Machine-learning estimates, not calculations

zircon (ZrSiO4), Zr_i–N_O pair | ML-HSE06 | pairing energy (N_O^-1 + Zr_i^+2 ⇌ (N_O-Zr_i)^+1, positive means attraction) 1.77 eV
aluminum nitride, Mg_Al–Fe_Al pair | surrogate HSE06 | pairing energy (Fermi level at the conduction band minimum, positive means attraction) -0.5 eV
silicon, Cu_i–P_Si pair | ML-HSE06 | pairing energy (P_Si^+1 + Cu_i^+1 ⇌ (P_Si-Cu_i)^+2, positive means attraction) -0.46 eV
gallium arsenide, Na_Ga–N_As pair | surrogate HSE06 | pairing energy (N_As^0 + Na_Ga^0 ⇌ (N_As-Na_Ga)^0, positive means attraction) 0.96 eV
gallium nitride, Li_i–Ga_i pair | estimated HSE06 | pairing energy (Ga_i^+3 + Li_i^+1 ⇌ (Ga_i-Li_i)^+4, positive means attraction) -1.02 eV
sapphire (alumina), Na_i–C_Al pair | ML-predicted HSE06 | pairing energy (C_Al^+2 + Na_i^+1 ⇌ (C_Al-Na_i)^+3, positive means attraction) 0.04 eV
β-silicon carbide, Sn_Si–N_C pair | ML-estimated HSE06 | pairing energy (N_C^+1 + Sn_Si^0 ⇌ (N_C-Sn_Si)^+1, positive means attraction) 0.1 eV
baddeleyite-type hafnium oxide, O_i–In_Hf pair | ML-HSE06 | pairing energy (In_Hf^-1 + O_i^0 ⇌ (In_Hf-O_i)^-1, positive means attraction) 0.18 eV
rutile titanium dioxide in P42/mnm, No. 136, Mg_Ti–F_O pair | ML-predicted HSE06 | pairing energy (F_O^+1 + Mg_Ti^-2 ⇌ (F_O-Mg_Ti)^-1, positive means attraction) 0.23 eV
bixbyite In2O3 in Ia-3, Ca on In's site next to Zr on In's site | surrogate HSE06 | pairing energy (neutral pair from neutral constituents, positive means attraction) 2.53 eV
zinc-blende GaSb in F-43m, P on Ga's site next to a vacancy of Sb | surrogate HSE06 | pairing energy (P_Ga^0 + Vac_Sb^0 ⇌ (P_Ga-Vac_Sb)^0, positive means attraction) 1.26 eV
low quartz (silica), Y_Si–As_Si pair | surrogate HSE06 | pairing energy (Fermi level in the middle of the gap, positive means attraction) 1.57 eV